crystal, space group, method, mean imaginary part of the interband dielectric function from 800 to 2500 nm
Ni₃Os₇, C2/m, ML-r²SCAN, 91.1
Y₄Si₂Sb₂Se₄S₃, Cmmm, ML-r²SCAN, 5.0
AlCoIrSi2, I-4m2, ML-r²SCAN, 23.9
SeTa₂Ru, Cmm2, ML-r²SCAN, 30.6
Mg9Fe8Bi3AsAu3, P21/m, ML-r²SCAN, 35.4
Rh₂IrGa, Fm-3m, ML-r²SCAN, 44.7
Ni₃Zn, R-3m, ML-r²SCAN, 42.0
TaNb₂Be₉, R-3m, ML-r²SCAN, 40.6
TiPd4Zn3, Pmma, ML-r²SCAN, 42.0
SrRu₂Zn₅, Immm, ML-r²SCAN, 35.7
MnSi₇MoW₇, P2₁3, ML-r²SCAN, 47.4
SrPt₃B, I4mm, ML-r²SCAN, 22.3
LaY₂Co₃Cu₄Ni, Pnma, ML-r²SCAN, 45.1
Cu₂BiAsPt₁₂, P4/mmm, ML-r²SCAN, 56.1
Sr₆Sn₂NSe, Pmm2, ML-r2SCAN+rVV10, 3.5
CuAu₂Zn₆, Immm, ML-r²SCAN, 39.2
BaMg₂AlGe, I4mm, ML-r²SCAN, 16.4
Mg₃PdAu, Cmcm, ML-r²SCAN, 31.0
La₂YFeO, P4/mmm, ML-r2SCAN+rVV10, 33.3
Pd2AgGa6, C2/m, ML-r²SCAN, 49.7
ScMg2ZrCu2Si2, P-4m2, ML-r²SCAN, 22.5
Sc₃OSbN, P-3m1, ML-r²SCAN, 33.3
Al₁₂V₂₄ZnNi, Pm, ML-r²SCAN, 44.1
Ru5ZnAl2, P4/nmm, ML-r²SCAN, 44.7
Zn₃Sn₂, R-3c, ML-r²SCAN, 75.6
PtSnSi, F-43m, ML-r²SCAN, 23.8
Ca₃TiGe₃Ir₂, C2/m, ML-r²SCAN, 22.6
Ho₅Si₃C, P6₃/mcm, ML-r²SCAN, 22.1
LaPtGeAl, Cmcm, ML-r²SCAN, 24.6
La4AuSeS2, P2/m, ML-r2SCAN+rVV10, 27.1
Ba₈Hf₃Np₄Te₁₂S₈, R-3m, ML-r2SCAN+rVV10, 2.0
Zr₅Mn₃Nb₂Cu₂₀, Amm2, ML-r²SCAN, 48.1